Within ML-r²SCAN with HSE06's shift, SrO-Al2O3-TiO2 glass (molar ratio 44.3:19.8:35.9) (remark: a learned potential made the glass; this method failed a lab check) is found to have an estimated Tauc gap of 4.85 eV.
Te46S27As16Se11 glass was studied in ML-r²SCAN with HSE06's shift (remark: a learned potential made the glass; this method failed a lab check), where its estimated Tauc gap equals 0.80 eV.
Within ML-r²SCAN with HSE06's shift, amorphous Si66Y29B5 oxide (remark: a learned potential made the glass; this method failed a lab check) is found to have an estimated Tauc gap of 6.58 eV.
Within ML-r²SCAN with HSE06's shift, amorphous B52W35Sr13 oxide (remark: a learned potential made the glass; this method failed a lab check) is found to have an estimated Tauc gap of 4.54 eV.
Y46Se31Sb23 glass was studied in ML-r²SCAN with HSE06's shift (remark: a learned potential made the glass; this method failed a lab check), where its estimated Tauc gap equals 1.88 eV.
Within ML-r²SCAN with HSE06's shift, amorphous Si52Mo37Zr11 oxide (remark: a learned potential made the glass; this method failed a lab check) is found to have an estimated Tauc gap of 4.29 eV.
amorphous In25Sb8Se53Te14 was studied in ML-r²SCAN with HSE06's shift (remark: a learned potential made the glass; this method failed a lab check), where its estimated Tauc gap equals 1.13 eV.
MgO-doped SiO2 glass (3 mol% MgO) was studied in ML-r²SCAN with HSE06's shift (remark: a learned potential made the glass; this method failed a lab check), where its estimated Tauc gap equals 7.75 eV.
Within ML-r²SCAN with HSE06's shift, SiO2-TiO2-Al2O3-ZrO2 glass (molar ratio 55.3:25.5:6.4:12.8) (remark: a learned potential made the glass; this method failed a lab check) is found to have an estimated Tauc gap of 4.61 eV.
Ta0.75Si0.15Zr0.1O0.95N0.95 glass was studied in ML-r²SCAN with HSE06's shift (remark: a learned potential made the glass; this method failed a lab check), where its estimated Tauc gap equals 3.23 eV.
Si0.7Y0.3O1.26N0.4 glass was studied in ML-r²SCAN with HSE06's shift (remark: a learned potential made the glass; this method failed a lab check), where its estimated Tauc gap equals 5.14 eV.
Within ML-r²SCAN with HSE06's shift, amorphous Al41Si28Hf25Mo6 oxide (remark: a learned potential made the glass; this method failed a lab check) is found to have an estimated Tauc gap of 4.51 eV.
Within ML-r²SCAN with HSE06's shift, HfO2-La2O3-TiO2-Y2O3 glass (molar ratio 67.1:9.8:17.3:5.8) (remark: a learned potential made the glass; this method failed a lab check) is found to have an estimated Tauc gap of 4.51 eV.
amorphous Al54Mo36Hf10 oxide was studied in ML-r²SCAN with HSE06's shift (remark: a learned potential made the glass; this method failed a lab check), where its estimated Tauc gap equals 4.06 eV.
Within ML-r²SCAN with HSE06's shift, Se80As11Ge9 glass (remark: a learned potential made the glass; this method failed a lab check) is found to have an estimated Tauc gap of 1.61 eV.
HfO2-La2O3-Al2O3 glass (molar ratio 74.2:18.2:7.5) was studied in ML-r²SCAN with HSE06's shift (remark: a learned potential made the glass; this method failed a lab check), where its estimated Tauc gap equals 5.55 eV.
Within ML-r²SCAN with HSE06's shift, amorphous Ge77Hf23 oxide (remark: a learned potential made the glass; this method failed a lab check) is found to have an estimated Tauc gap of 4.87 eV.
Within ML-r²SCAN with HSE06's shift, amorphous Ca37La37Hf26 oxynitride with 28% N (remark: a learned potential made the glass; this method failed a lab check) is found to have an estimated Tauc gap of 3.30 eV.
Al0.66Si0.2Ca0.14O0.6N0.62 glass was studied in ML-r²SCAN with HSE06's shift (remark: a learned potential made the glass; this method failed a lab check), where its estimated Tauc gap equals 4.51 eV.
As82La14Ag4 glass was studied in ML-r²SCAN with HSE06's shift (remark: a learned potential made the glass; this method failed a lab check), where its estimated Tauc gap equals 1.08 eV.
Within ML-r²SCAN with HSE06's shift, Se41P30Te29 glass (remark: a learned potential made the glass; this method failed a lab check) is found to have an estimated Tauc gap of 1.03 eV.
B45Sb30Se25 glass was studied in ML-r²SCAN with HSE06's shift (remark: a learned potential made the glass; this method failed a lab check), where its estimated Tauc gap equals 1.18 eV.
Within ML-r²SCAN with HSE06's shift, Y2O3-Ta2O5 glass (molar ratio 62:38) (remark: a learned potential made the glass; this method failed a lab check) is found to have an estimated Tauc gap of 5.05 eV.
Within ML-r²SCAN with HSE06's shift, Ga58Se28S8As6 glass (remark: a learned potential made the glass; this method failed a lab check) is found to have an estimated Tauc gap of 1.11 eV.